A fitted model's guesses for possibly hypothetical materials

* CsRbSiTeS2 (C2/m): ML-r2SCAN+rVV10 bulk elastic modulus 14.9 GPa
* orthorhombic TiRh3Ga2 (Cmmm, No. 65): ML-PBEsol bulk elastic modulus 215 GPa
* trigonal K4In2O5 (P-3m1, No. 164): ML-r2SCAN bulk elastic modulus 49.0 GPa
* monoclinic Sr3SnTeS3 (Cm, No. 8): ML-r2SCAN bulk elastic modulus 39.5 GPa